Compound & Symmetry & Method & Result \\
\hline
Rb10La5ZnSi6Ge2 & C2/m & ML-DFT-r2SCAN & second-order elastic constant C66 11 GPa \\
SrAlSi5O2N7 & No. 1 & ML-DFT-r2SCAN & below-gap reflectance 0.10 \\